Predictions of a model fitted to DFT (not first-principles results)

Calculations on Sn(100) on top of LaOCl(001) with ML-r²SCAN+rVV10 with HSE06 band edges yield an n-type SBH of 1.75 eV.
Calculations on Co₄Re₃NiPd in R3m with ML-r²SCAN+rVV10 yield a K0 of 271 GPa.
Calculations on interstitial Ag in magnesium dimolybdate (MgMo₂O₇) in P2₁/c with an ML model of the study of a defect (r²SCAN, against HSE06's band edges) (remark: further charges may be stable) yield an E_f(defect) at EF = (EV + EC)/2 for the most favorable chemical potentials of 0.43 eV.
Calculations on a (001)-oriented surface of Zr₅Bi₄ in I4/m with ML-r²SCAN+rVV10 yield a work function Φ of 3.98 eV.
Calculations on Rb₃AlO₃ in C2/m (T/K = 300) with ML-r²SCAN+U yield a phonon thermal conductivity of the isotopically pure crystal of 1.05 W m-1 K-1.
With an ML model of a dielectric-dependent hybrid with spin–orbit coupling, we obtain for Sr0.5Pb0.5HfO3/PbTiO3 on SrHfO3(001) (remark: this method failed a lab check) a conduction band offset (PbTiO₃ relative to Sr₀.₅Pb₀.₅HfO₃) of -1.72 eV.
Calculations on InY on amorphous HfO2 with ML-r2SCAN meta-GGA (remark: a learned potential made the glass) yield an unrelaxed work of separation of 2.84 J m⁻².
With ML-r²SCAN+rVV10 on a learned potential's paths, we obtain for Sn vacancy migration in ScTaPd₂Sn₂ in Pmn2₁ (ion charge: -2, path: the easiest) a migration energy of 1.68 eV.
With ML-r²SCAN+rVV10 with HSE06 band edges, we obtain for SrF₂(111) covered by Al(110) (remark: this method failed a lab check) an n-type SBH of 2.18 eV.
With ML-HSE06 hybrid DFT, we obtain for tristrontium tellurate (Sr₃TeO₆) in Cmcm a total (electronic + ionic) dielectric constant of 13.8.
With ML-r2SCAN meta-GGA, we obtain for a (101̄7)-oriented surface of Mg₃TaO₂N₂ in R3̄m a work function Φ of 2.92 eV.
Calculations on MoSiAs in Pnma with ML-r2SCAN meta-GGA yield a plasma frequency ωp of 2.62 eV.
Calculations on K(110) on GaN(11−20) (wurtzite structure) with ML-r²SCAN+rVV10 with HSE06 band edges yield an n-type SBH of 0.61 eV.
Calculations on Si₃Tc₃Te₄Se₂S₆ in P2₁ (temperature: 300) with ML-r²SCAN+rVV10 yield a r2SCAN-BTE orientationally averaged lattice thermal conductivity at 300 K in the isotopically pure limit of 7.5 W m-1 K-1.
Calculations on a (114)-oriented surface of RuRh₄In₃ in I4/mmm with ML-RPBE yield a RPBE-calculated hydrogen adsorption energy ΔE_H* of -0.54 eV.
Calculations on the GaAs/In₀.₀₆₂₅Ga₀.₉₃₇₅As₀.₈₇₅P₀.₁₂₅ heterojunction, coherently strained to (001)-oriented GaAs with ML-HSE06 with spin–orbit coupling (remark: this method failed a lab check) yield a valence band offset (GaAs relative to In₀.₀₆₂₅Ga₀.₉₃₇₅As₀.₈₇₅P₀.₁₂₅) of 0.03 eV.
With ML-r2SCAN meta-GGA, we obtain for amorphous Si₁₉.₆La₁₈.₉O₄₉.₂N₁₂.₃ (remark: a learned potential made the glass) an energy of formation of -2.96 eV/atom.
With ML-HSE06 hybrid DFT, we obtain for TiO(CO₃) in P2₁/c a formation energy per atom of -2.23 eV/atom.
Calculations on the AlP₀.₄₃₇₅As₀.₅₆₂₅/Al₀.₉₃₇₅In₀.₀₆₂₅As heterojunction, coherently strained to (001)-oriented GaAs with ML-HSE06 with spin–orbit coupling (remark: this method failed a lab check) yield a conduction band offset (In₀.₀₆₂₅Al₀.₉₃₇₅As relative to AlAs₀.₅₆₂₅P₀.₄₃₇₅) of 0.23 eV.
With ML-r2SCAN meta-GGA, we obtain for CeCrP2N6 in C2/c a formation energy per atom of -0.93 eV/atom.
With ML-r2SCAN meta-GGA, we obtain for a (112)-oriented surface of Y₃Fe₇P₄ in C2/m a work function Φ of 3.65 eV.
With ML-r²SCAN+rVV10, we obtain for Cu(001) on top of SrO(001) (remark: this method failed a lab check) a separation work of 0.91 J m⁻².
Calculations on Li₂PdS₂ in Immm with ML-r²SCAN+rVV10 yield a formation energy per atom of -1.03 eV/atom.
With ML-r2SCAN meta-GGA, we obtain for Zn₂HfGeP₄ in I4̄2m a hole effective mass mh* of 0.58 mₑ.